Properties predicted by machine learning for known or invented materials (not simulated directly).

ML-r2SCAN run on amorphous SiO2/HfO2 with an oxide layer of 50% Eu and 50% Nb (remark: a learned potential made the glass; this method failed a lab check; the HfO2 is largely crystalline) finished: threshold shift = -0.236 V
ML-r2SCAN run on amorphous SiO2/HfO2 with an oxide layer of 75% Ge and 25% Pr (remark: a learned potential made the glass; this method failed a lab check; the HfO2 is largely crystalline) finished: threshold shift = -0.215 V
ML-r2SCAN run on amorphous SiO2/HfO2 stack with an oxide layer whose cations are 75% holmium and 25% yttrium (remark: a learned potential made the glass; this method failed a lab check; the HfO2 is largely crystalline) finished: threshold shift = -0.352 V
ML-r2SCAN run on amorphous SiO2/HfO2 with an oxide layer of 50% Ge and 50% Zr (remark: a learned potential made the glass; this method failed a lab check; the HfO2 is largely crystalline) finished: threshold shift = -0.083 V
ML-r2SCAN run on amorphous SiO2/HfO2 stack with an oxide layer whose cations are 50% molybdenum and 50% praseodymium (remark: a learned potential made the glass; this method failed a lab check; the HfO2 is largely crystalline) finished: threshold shift = -0.401 V
ML-r2SCAN run on amorphous SiO2/HfO2 with an oxide layer of 75% Mg and 25% C (remark: a learned potential made the glass; this method failed a lab check; the HfO2 is largely crystalline) finished: threshold shift = -0.355 V
ML-r2SCAN run on amorphous SiO2/HfO2 stack with an oxide layer whose cations are 50% calcium and 50% sodium (remark: a learned potential made the glass; this method failed a lab check; the HfO2 is largely crystalline) finished: threshold shift = -1.264 V
ML-r2SCAN run on amorphous SiO2/HfO2 stack with an oxide layer whose cations are 75% gadolinium and 25% barium (remark: a learned potential made the glass; this method failed a lab check; the HfO2 is largely crystalline) finished: threshold shift = -0.748 V